Machine-learning estimates, not calculations

We ran ML-predicted r2SCAN+rVV10 on tetragonal Na2HgO2(001) on monoclinic HfO2(10-1) and found that its work of separation is 1 J/m².
We ran ML-predicted r2SCAN+rVV10 on Cmcm TiSi2(021) on R-3m RbLuO2(10-14) (remark: this method failed a lab check: work of separation) and found that its work of separation is 1.1 J/m².
We ran ML-predicted r2SCAN+rVV10 on Sc(0001) on RhSi(110) (FeSi structure) (remark: this method has passed no lab check, and failed one on pairs that react) and found that its work of separation is 3.7 J/m².
When cubic HoTe(100) on fcc Ni(111) is calculated with ML-predicted r2SCAN+rVV10, the work of separation is 2.3 J/m².
When Fd-3m YPt2(110) on F-43m GaP(110) is calculated with ML-predicted r2SCAN+rVV10 (remark: this method failed a lab check: work of separation), the work of separation is 1.9 J/m².
We ran ML-predicted r2SCAN+rVV10 on Cr(110) on IrO2(100) (rutile structure) (remark: this method has passed no lab check, and failed one on pairs that react) and found that its work of separation is 4.8 J/m².
We ran ML-predicted r2SCAN+rVV10 on cubic TaN(100) on orthorhombic Ba2PdF6(100) (remark: this method failed a lab check: work of separation) and found that its work of separation is 1.6 J/m².
When Pm-3m TiRu(100) on R-3m HgIn(11-20) is calculated with ML-predicted r2SCAN+rVV10, the work of separation is 3.2 J/m².
We ran ML-predicted r2SCAN+rVV10 on L21 Co2FeAl(110) on cubic Ag2O(110) (remark: this method failed a lab check: work of separation) and found that its work of separation is 2.7 J/m².
We ran ML-predicted r2SCAN+rVV10 on α-Pa(110) on cubic TmAu(110) and found that its work of separation is 2.8 J/m².
When hexagonal Ti(10-10) on tetragonal SrNb4O6(001) is calculated with ML-predicted r2SCAN+rVV10, the work of separation is 2.6 J/m².
When fcc Pd(110) on tetragonal LaCuOSe(102) is calculated with ML-predicted r2SCAN+rVV10 (remark: this method failed a lab check: work of separation), the work of separation is 1.9 J/m².